Calculated results with some random noise added

approximate HSE06 gives the fluorine–titanium complex (F_i–Ti_Hf) in monoclinic HfO2 [P21/c] (remark: the host may rearrange around Ti_Hf–F_i(0); Ti_Hf–F_i can rearrange into a lower defect; the host may rearrange around F_i(0); F_i can rearrange into a lower defect) a pair binding energy for Ti_Hf[0] + F_i[0] → (Ti_Hf–F_i)[0] (> 0 is attractive) of 0.26 eV.